# Properties predicted by machine learning (not first-principles results)

crystal & symmetry & case & theory & remark & result \\
\hline
Y$_{2}$MnRuSi$_{2}$ & P$\bar{4}$m2 & - & ML-DFT (r2SCAN) & - & reflectivity (450 nm) 43.0 % \\
Ba$_{3}$InHfPtO$_{9}$ & P6$_{3}$mc & - & ML-DFT (r2SCAN) & probably metallic, and in good metals electrons carry most of the heat & amorphous limit of the lattice thermal conductivity 0.93 W/m·K \\
ordered MgSiAs$_{1.5}$P$_{0.5}$ & C2 & oxygen atom occupying an arsenic lattice site, in the growth that favours it most & ML-r2SCAN with HSE06 band edges & further charges may be stable & energy of formation for net charge -1 with the electron chemical potential at the VBM 3.55 eV \\
LiLaS$_{2}$ & R$\bar{3}$m & - & ML-DFT (r2SCAN) & - & maximum polar-mode LO frequency ω$_{LO}$ 344 cm^-1 \\